These calculated values have been blurred a little, so none is exact.

Checked the approximate HSE06 hybrid DFT (4+/2+) level relative to the valence band maximum for O on C's site next to S on C's site in 4H-SiC (P63mc) (remark: O_C–S_C(+4) may not be converged) and got 1.00 eV.
The conduction band offset Ec(In0.0625Ga0.9375As0.3125P0.6875) − Ec(Al0.5625Ga0.4375As0.125P0.875) that approximate HSE06+SOC assigns to the Al0.5625Ga0.4375As0.125P0.875/In0.0625Ga0.9375As0.3125P0.6875 heterojunction, pseudomorphic on Al0.6875Ga0.3125P(110) is about 0.24 eV.
Our approximate r2SCAN meta-GGA estimate of the change in the band offsets of Si0.5Ge0.5 relative to Si for C in place of Ge or Si at the interface of Si0.5Ge0.5 on Si(111) (1.95×10¹⁴ per cm²) (remark: the alloy is an ordered stand-in) is about -0.08 eV.
Using approximate HSE06 hybrid DFT, we find that the metastable (1-/2-) level's depth below the conduction band minimum for the V_{Hf}-H_{i} associate in HZO (Pc, an ordered alloy) is 3.4 eV.
The approximate r2SCAN meta-GGA number for the (1-/2-) level relative to the valence band maximum of the O_{N}-Si_{Al} associate in w-aluminum nitride (remark: at or just beyond a band edge in HSE06) is about 5.2 eV.
According to approximate r2SCAN meta-GGA, the binding energy between a solute atom and a vacancy (positive if favourable) for vacancy-assisted diffusion of substitutional Mn on Pt sites in fcc platinum (Fm-3m) (remark: In r2SCAN the guest polarises the host, so that the supercell has 16 Bohr magnetons at the lowest form, and 8 at the saddle) equals 0.0 eV.
Approximate r2SCAN meta-GGA predicts the (1+/1-) level relative to the valence band maximum for Sn on Ge's site next to interstitial H in zinc-blende SiGe (F-43m, an ordered alloy) (remark: Sn_Ge–H_i(+1) can rearrange into a lower defect) to be 0.37 eV.
Modelling the K_{Sn}-V_{O} associate in alpha-tin monoxide (P4/nmm) with approximate HSE06 hybrid DFT, one finds that the E_bind (neutral pair from neutral constituents, positive means attraction) is 0.80 eV.
The interfacial segregation energy relative to bulk AlAs that approximate r2SCAN meta-GGA assigns to the chlorine interstitial at the interface between AlAs and the GaAs(001) substrate (1.56×10¹⁴ per cm²) is about -0.03 eV.
The interfacial work of separation for Fm-3m TaN(100) on Fm-3m PrH2(110), according to approximate r²SCAN+rVV10, is about 1.84 J/m².
Here the interfacial segregation energy relative to bulk Si0.75Ge0.25 for an interstitial chlorine impurity at the film-substrate interface of Si0.75Ge0.25 on Si(110) (1.19×10¹⁴ per cm²) (remark: the alloy is an ordered stand-in) is given by approximate r2SCAN meta-GGA as 0.0 eV.
The approximate r2SCAN meta-GGA value of the intergranular segregation free energy for Tl in Ir at 500 K is -1.2 eV.
Evaluating the conduction band offset Ec(DyNiSb) − Ec(Te) for a DyNiSb(100)/Te(10-10) junction (remark: 4f levels left out) with approximate r²SCAN+rVV10 with HSE06 band edges gives -0.18 eV.
Method: approximate r²SCAN+rVV10 with HSE06 band edges; property: conduction band offset Ec(Si) − Ec(Sb2S3); structure: a Si(100)/Sb2S3(100) junction; value: -0.12 eV.
Note that the approximate HSE06+SOC segregation energy E_seg from the bulk for the selenium dopant replacing silicon at site 1 of atomic plane 2 (coordinated by 4 Si) at the interface between silicon and amorphous Co0.50Si0.50, sample 2 is about -1.65 eV.
